Estimates, from a fitted model

# ML-estimated bulk modulus [GPa]; ML-estimated volume per atom [Å³]; ML-estimated melting temperature T_m [kelvin]; ML-estimated Young modulus [GPa]
Ca<sub>3</sub>GdVCo<sub>2</sub>O<sub>10</sub> | 140 12.1 1800 151
Eu-Ru compound EuRu<sub>2</sub> | 130 18.4 1600 109
DyPrSi<sub>4</sub>B<sub>2</sub>Co<sub>2</sub> | 140 14.4 1800 215
SiB<sub>4</sub> (silicon tetraboride) | 170 9.7 1900 318
Mo<sub>3</sub>Pd<sub>2</sub>C (molybdenum palladium carbide) | 290 13.3 1800 273
Sc<sub>12</sub>Si<sub>7</sub> (scandium silicide) | 90 19.5 2200 171
Lu<sub>2</sub>Zn<sub>2</sub>Sn<sub>2</sub>C<sub>2</sub>O<sub>13</sub> | 130 11.6 1600 137
Mn<sub>7</sub>S<sub>8</sub> (manganese sulfide) | 60 19.1 1600 70
PbBiClN<sub>2</sub> | 53 19.8 880 67
Na<sub>0.05</sub>Ag<sub>4.95</sub>Pb<sub>2</sub>O<sub>6</sub> (sodium silver lead oxide) | 100 15.1 1000 49.0
CS | 4.1 24 220 6.7
Si<sub>0.9975</sub>O<sub>0.0025</sub> | 100 20 1600 154
BeFe<sub>2</sub>O<sub>4</sub> (beryllium ferrite) | 190 9.6 1700 220
LiSmN4O12 | 33 12.4 640 34.2
Mn<sub>4</sub>C<sub>0.024</sub>N<sub>0.776</sub> | 140 11.8 1400 220
EuLaO3 | 130 15.6 2500 150
DySbO<sub>4</sub> (I4<sub>1</sub>/amd, #141) | 150 13.4 2100 157
V<sub>0.86</sub>Mo<sub>0.14</sub>Si<sub>2</sub> (vanadium molybdenum silicide) (P6/mmm, #191) | 170 12.9 1900 347
Yb2Ni7 | 150 13.6 1500 154
EuPd<sub>2.4</sub>Cu<sub>0.6</sub>B<sub>0.48</sub> (europium palladium copper boride) | 110 16.8 1300 101
SeSn5Te4 | 41 31 1000 59
C<sub>1.901</sub>Ca<sub>1.1</sub>Fe<sub>0.01</sub>Mg<sub>0.987</sub>Mn<sub>0.002</sub>O<sub>6</sub> | 100 10.7 1300 117
KCaBO3 | 67 13.6 1500 80
Sr-Ba compound Sr<sub>0.96</sub>Ba<sub>0.04</sub> | 12 56 980 13.5
Fe0.9Ni0.1 | 150 11.9 1600 182
CuGe<sub>2</sub>As<sub>3</sub> | 74 22 910 92
NaCdZn<sub>1.92</sub>Mg<sub>0.08</sub>F<sub>7</sub> | 72 12.5 1100 73
Pm-3m Zr0.02Hf0.98Ir3 | 290 15.2 2900 427
K<sub>7</sub>In<sub>4</sub>CoAs<sub>7</sub> (potassium indium cobalt arsenide) | 27 30 1000 34.3
Zn(ClO<sub>3</sub>)<sub>2</sub> | 21 14.3 470 32.7
Mg(BrO3)2 | 21 14.6 600 42.2
Ga-Fe-In compound GaFe<sub>3</sub>In<sub>2</sub> | 100 16.2 1200 134